Rough figures, taken from calculations and perturbed at random.

The short answer is that the approximate HSE06 partition energy in Si<sub>0.5</sub>Ge<sub>0.5</sub> relative to Si for an interfacial Mg_Ge or Mg_Si defect in the Si<sub>0.5</sub>Ge<sub>0.5</sub>/Si(001) heterostructure (1.69×10¹⁴ cm⁻²) (remark: the alloy is an ordered stand-in) is -0.57 eV.
Turning to an interstitial oxygen impurity at the film-substrate interface of GaAs on Ge(001) (1.55×10¹⁴ cm⁻²) (remark: a nearly equal site gives another shift), the approximate HSE06 partition energy in GaAs relative to Ge amounts to 0.49 eV.
Density functional theory with approximate HSE06 puts the partition energy in In<sub>0.5</sub>Ga<sub>0.5</sub>P relative to GaAs for a substitutional Mn impurity (Ga or In site) at the In<sub>0.5</sub>Ga<sub>0.5</sub>P/GaAs(001) interface (1.56×10¹⁴ cm⁻²) at about -0.14 eV.
Based on approximate r2SCAN, the partitioning energy (bulk Si minus bulk Si<sub>0.75</sub>Ge<sub>0.25</sub>) for substitutional Al on Ge or Si sites at the Si/Si<sub>0.75</sub>Ge<sub>0.25</sub>(001) heterointerface (1.66×10¹⁴ cm⁻²) (remark: the alloy is an ordered stand-in) is estimated at 0.20 eV.
Approximate r2SCAN | a substitutional B impurity (Al or In site) at the In<sub>0.5</sub>Al<sub>0.5</sub>As/InP(001) interface (1.43×10¹⁴ cm⁻²) | partition energy in In<sub>0.5</sub>Al<sub>0.5</sub>As relative to InP | 0.1 eV
Method: approximate r2SCAN; property: partition energy in In<sub>0.5</sub>Ga<sub>0.5</sub>P relative to GaAs; structure: a substitutional Mn impurity (Ga or In site) at the In<sub>0.5</sub>Ga<sub>0.5</sub>P/GaAs(001) interface (1.56×10¹⁴ cm⁻²); value: about -0.14 eV.
Note that the approximate r2SCAN partition energy in In<sub>0.25</sub>Ga<sub>0.75</sub>N relative to GaN for As_N at the In<sub>0.25</sub>Ga<sub>0.75</sub>N/GaN(0001) interface (2.85×10¹⁴ cm⁻²) is -0.4 eV.
The partition energy in AlN relative to GaN that approximate r2SCAN assigns to Te_N at the AlN/GaN(0001) interface (2.85×10¹⁴ cm⁻²) is 1.4 eV.
For Te in place of Ge or Si at the interface of Ge on Si(110) (1.59×10¹⁴ per cm²), we find the approximate HSE06 solute energy difference (germanium interior minus silicon interior) to be -0.2 eV.
Question: For a substitutional Fe impurity (Ga or In site) at the In<sub>0.25</sub>Ga<sub>0.75</sub>N/GaN(0001) interface (2.85×10¹⁴ cm⁻²) (remark: a nearly equal site gives another shift), what is the partition energy in In<sub>0.25</sub>Ga<sub>0.75</sub>N relative to GaN in approximate r2SCAN? Answer: -0.09 eV.
The approximate HSE06 number for the partitioning energy (bulk Ge minus bulk Si<sub>0.25</sub>Ge<sub>0.75</sub>) of substitutional Al on Ge or Si sites at the Ge/Si<sub>0.25</sub>Ge<sub>0.75</sub>(001) interface (1.59×10¹⁴ cm⁻²) (remark: the alloy is an ordered stand-in) is -0.20 eV.
